Machine-learning estimates, not calculations

## PdTe (10-10) deposited on CaAg (010)
ML-predicted r²SCAN+rVV10 results
W_sep: 1.74 J/m²

## Pt2Ge3 (100) deposited on LaYO3 (001)
ML-predicted r²SCAN+rVV10 results
remark: this method failed a lab check: work of separation
W_sep: 1.54 J/m²

## rhombohedral CuAlO2 (11-20) deposited on GaF3 (10-14)
ML-predicted r²SCAN+rVV10 results
W_sep: 1.35 J/m²

## P-3m1 MgBr2(0001) on I41/a CaZnF4(101)
ML-predicted r²SCAN+rVV10 results
W_sep: 0.22 J/m²

## Fm-3m ScAs(100) on Im-3m Nb(110)
ML-predicted r²SCAN+rVV10 results
W_sep: 2.96 J/m²

## SrTiO3 (110) deposited on ZrSe3 (001)
ML-predicted r²SCAN+rVV10 results
W_sep: 0.37 J/m²

## FeSi2 (010) deposited on InF3 (10-14)
ML-predicted r²SCAN+rVV10 results
W_sep: 1.58 J/m²

## Ba2CaWO6 (001) deposited on hexagonal MoTe2 (0001)
ML-predicted r²SCAN+rVV10 results
W_sep: 0.4 J/m²

## Nb2C (100) deposited on SrSi6N8 (100)
ML-predicted r²SCAN+rVV10 results
remark: this method failed a lab check: work of separation
W_sep: 3.75 J/m²

## La (111)/corundum-structured Al2O3 (01−12) interface
ML-predicted r²SCAN+rVV10 results
remark: this method failed a lab check: a work of adhesion's change between two substrates
W_sep: 1.57 J/m²

## R-3m Sb2Te3(0001) on Fm-3m Cs2PbCl6(111)
ML-predicted r²SCAN+rVV10 results
W_sep: 0.24 J/m²

## Pa-3 PdSb2(110) on Fm-3m Mg2Si(110)
ML-predicted r²SCAN+rVV10 results
remark: this method failed a lab check: work of separation
W_sep: 1.63 J/m²